- rhombohedral Zn2Pd7O16 (R-3, #148), (0001) surface, from the bulk band edges: ML-r2SCAN valence band maximum below the vacuum level 7.66 eV
- orthorhombic Cs3InAs2S6 (Cmcm, #63), (010) surface, from the bulk band edges: ML-HSE06 valence band maximum below the vacuum level 4.13 eV
- tetragonal barium zincate (BaZnO2) (I-42d, #122), (211) surface, from the bulk band edges: ML-r2SCAN valence band maximum below the vacuum level 4.18 eV
- rhombohedral La2CoHfO6 (R-3, #148), (11-20) surface, from the bulk band edges: ML-r²SCAN+U valence band maximum below the vacuum level 5.53 eV
- hexagonal Cs13Rb2Sr3Br9Cl12 (P6_3/mmc, #194), (10-11) surface, from the bulk band edges: ML-HSE06 valence band maximum below the vacuum level 6.39 eV
- orthorhombic ZnCd2S3 (Cmc2_1, #36), (100) surface, from the bulk band edges: ML-r²SCAN+rVV10 valence band maximum below the vacuum level 6.34 eV
- tetragonal Ba5As2OSe (P4/mmm, #123), (101) surface, from the bulk band edges: ML-HSE06 valence band maximum below the vacuum level 2.40 eV
- monoclinic SrLu4O7 (C2/c, #15), (001) surface, from the bulk band edges: ML-HSE06 valence band maximum below the vacuum level 6.21 eV
- KBiSe2 (P-1), (10-2) surface, from the bulk band edges: ML-r²SCAN+rVV10 valence band maximum below the vacuum level 4.82 eV
- MgHgTe2 (Pmc21), (110) surface, from the bulk band edges: ML-HSE06 valence band maximum below the vacuum level 5.78 eV
- SrGe(VO4)2 (C2/m), (11-2) surface, from the bulk band edges: ML-HSE06 valence band maximum below the vacuum level 8.88 eV
- rhombohedral Ni6ScIn(BO3)6 (R-3, #148), (11-20) surface, from the bulk band edges: ML-r2SCAN valence band maximum below the vacuum level 6.69 eV
- orthorhombic SrZn2Ge2O7 (Cmcm, #63), (112) surface, from the bulk band edges: ML-HSE06 valence band maximum below the vacuum level 7.85 eV
- monoclinic ZrGe2O6 (C2/c, #15), (110) surface, from the bulk band edges: ML-r2SCAN valence band maximum below the vacuum level 7.89 eV
- trigonal Sr6TeSO12 (P31m, #157), (21-31) surface, from the bulk band edges: ML-HSE06 valence band maximum below the vacuum level 4.98 eV
- monoclinic Ho3In2Bi3Se9S3 (C2, #5), (001) surface, from the bulk band edges: ML-HSE06 (remark: 4f levels left out) valence band maximum below the vacuum level 6.08 eV